Estimated by a model fitted to DFT

compound; method; remark; work of separation per unit area [J m⁻²]
yttrium tetraboride (100) on diplatinum silicide (101); ML-estimated r²SCAN+rVV10; -; 3.01
nickel ditelluride (0001) on boron arsenide (111)B; ML-estimated r²SCAN+rVV10; this method failed a lab check: work of separation; 1.29
nickel antimonide (0001) on RbSmO2(10-11); ML-estimated r²SCAN+rVV10; this method failed a lab check: work of separation; 1.01
TaRu(101) on SiC2N4(110); ML-estimated r²SCAN+rVV10; this method failed a lab check: work of separation; 1.16